ML-r2SCAN+rVV10 predicts that Au(111) on a Ca-terminated orthorhombic perovskite-structured CaSnO₃(010) substrate (remark: this method failed a lab check) has a work of separation W_sep of 0.81 J m⁻².
ML-r2SCAN+rVV10 predicts that Rh(001) on HfC(110) (rock salt structure) (remark: this method failed a lab check) has a work of separation W_sep of 5.24 J m⁻².
ML-r2SCAN+rVV10 predicts that Fe(110) on YF3(010) (β-YF3 structure) (remark: this method failed a lab check) has a work of separation W_sep of 0.56 J m⁻².
ML-r2SCAN+rVV10 gives Sr(111) on a B-terminated CuAl2-structured W₂B(001) substrate (remark: this method failed a lab check) a work of separation W_sep of 2.18 J m⁻².
ML-r2SCAN+rVV10 gives Pb(111) on a paratellurite-structured TeO₂(101) substrate (remark: this method failed a lab check) a work of separation W_sep of 0.38 J m⁻².
ML-r2SCAN+rVV10 predicts that Pb(111) on a scheelite-structured LiYF₄(101) substrate (remark: this method failed a lab check) has a work of separation W_sep of 0.27 J m⁻².
ML-r2SCAN+rVV10 gives Rh(111) on a Si-terminated caesium chloride-structured RuSi(111) substrate (remark: this method failed a lab check) a work of separation W_sep of 4.14 J m⁻².
ML-r2SCAN+rVV10 predicts that NiAl(110) on a FeSi-structured RhSi(110) substrate (remark: this method failed a lab check) has a work of separation W_sep of 2.85 J m⁻².